# Machine-learning estimates for possibly hypothetical materials (not first-principles results)

ML-r2SCAN run on AlN (0001) contacted by YS finished: energy per unit interface area = 1.26 J/m²
ML-r2SCAN with hybrid band edges run on amorphous Si2Ta2O9 on AlGaAs2 (remark: a learned potential made the glass; this method failed a lab check) finished: conduction band offset (CBO, Si2Ta2O9 relative to AlGaAs2) = 0.75 eV
ML-r2SCAN+U run on Cs2FeCl4 (I4/mmm) finished: predicted bandgap energy = 3.26 eV
ML-r2SCAN+rVV10 run on As3ScSe6 (P21/m), (001) surface, from the bulk band edges finished: E_vac − E_VBM = 5.18 eV
ML-r2SCAN run on ZrPd3 on InAs(001) finished: energy per unit interface area = 0.97 J/m²
ML-r2SCAN+rVV10 run on tetragonal AuGaS2 (#122) (remark: without LO-TO splitting) finished: maximum zone-center phonon frequency (no LO-TO splitting) = 367 cm⁻¹
ML-r2SCAN run on BaCdP2O7 (P42/nmc) finished: electron band mass = 0.52 m₀
ML-r2SCAN with HSE06 band edges run on diamond (110) contacted by WSi2 (remark: this method failed a lab check) finished: Schottky barrier Φn = 4.42 eV
ML-r2SCAN+rVV10 with HSE06 band edges run on 1L-ZrSe2 in contact with TaSe2 (remark: this method failed a lab check) finished: Schottky barrier Φn = 0.64 eV
ML-r2SCAN run on monoclinic K2MnAlF12 (#6) finished: predicted bandgap energy = 0.84 eV
ML-r2SCAN with HSE06's shift run on amorphous silicon-antimony-selenium (24 at.% Si, 22 at.% Sb and 54 at.% Se) (remark: a learned potential made the glass; this method failed a lab check) finished: predicted optical band gap (Tauc) = 1.43 eV
ML-PBEsol run on hexagonal MgIn9 (#186) finished: predicted bandgap energy = 0.00 eV